Rough figures, taken from calculations and perturbed at random

1. ferroelectric orthorhombic HfO2, nearest-neighbour pair of the Ti-on-Hf substitution and substitutional N on the O site: approximate HSE06 (remark: the host may rearrange around N_O–Ti_Hf(+5); the host may rearrange around N_O(+5); N_O(+5) may not be converged) energy released by the reaction N_O(+5) + Ti_Hf(0) → N_O–Ti_Hf(+5) 1.4 eV
2. diamond cubic Si, N occupying one Si site directly beside the F_i defect: approximate HSE06 binding energy of the neutral pair 1.76 eV
3. α-Al2O3, nearest-neighbour pair of the C_O substitutional defect and interstitial Cu: approximate HSE06 (remark: a level of C_O–Cu_i may be missing) pair binding energy (C_O(-2) + Cu_i(+1) → C_O–Cu_i(-1)) 1.96 eV
4. wurtzite GaN (space group P63mc), P substituting for N next to the Ga vacancy: approximate HSE06 (remark: P_N–v_Ga can rearrange into a lower defect) association energy for P_N(0) + v_Ga(-2) → P_N–v_Ga(-2) 1.56 eV